Estimates from a network trained on simulations for possibly hypothetical materials.

ML-r²SCAN+rVV10 run on bilayer Nb2PdSe6 (remark: this method failed a lab check) finished: work of separation W_sep = 0.355 J m⁻²
ML-HSE run on NaPb2BiCl8 (space group P2_1/m) finished: predicted bandgap = 4.25 eV
ML-r²SCAN+U run on Ba2TmCu3O6(110) surface (space group Fdd2) (remark: 4f levels left out) finished: IP = 3.94 eV
ML-r²SCAN+rVV10 run on ordered CaSe0.25S0.75(103) surface (space group P4/mmm) finished: specific surface energy = 0.64 J m⁻²
an ML model of a dielectric-dependent hybrid with spin–orbit coupling run on NaTaO3/Ca0.5Ba0.5ZrO3 heterostructure grown on NdGaO3(001) (remark: this method failed a lab check) finished: barrier height for holes going from NaTaO3 to Ba0.5Ca0.5ZrO3 = -0.05 eV
ML-r²SCAN run on Y6RuPd2 (space group P2_1/c) finished: ħω_p = 1.67 eV
ML-r²SCAN run on MgNiSn3 (space group Cmmm), (010) surface finished: electron work function = 4.18 eV
ML-r²SCAN run on In3Sn on amorphous SiO2 (remark: a learned potential made the glass; this method failed a lab check) finished: eWF = 4.02 eV
ML-r²SCAN+rVV10 run on cubic ScAs(100)/D03 Fe3Si(100) interface (remark: this method failed a lab check) finished: W_sep = 2.67 J m⁻²
ML-r²SCAN run on CaY3Ti4O12 (space group Pm) finished: electron-phonon resistivity at 300 K = 59 micro-ohm cm
ML-r²SCAN run on crystalline W3Pt on amorphous Al2O3, with 7 interfacial O atoms per nm² (remark: a learned potential made the glass; this method failed a lab check) finished: eWF = 5.22 eV
ML-r²SCAN run on BaCaMgP2(11-20) surface (space group P3m1), from the bulk band edges finished: IP = 3.77 eV
ML-HSE run on InAg6Pb4BrCl16 (space group P2_1/c) finished: predicted bandgap = 3.52 eV
ML-HSE run on ordered Zn0.5Cd0.25Hg0.25S (space group C2/m), Hg self-interstitial (remark: further charges may be stable) finished: (+1/0) level relative to the valence band maximum = 1.75 eV
ML-r²SCAN with HSE06 band edges run on Ba6Zr5Cu2S17 (space group P-1), substitutional W on the Cu site (remark: further charges may be stable) finished: (0/-1) level relative to the valence band maximum = 1.54 eV
ML-r²SCAN+rVV10 with HSE06 band edges run on P-3m1 Sc2C(01-11) on F-43m CdSe(110) (remark: this method failed a lab check) finished: n-type Schottky barrier = -0.39 eV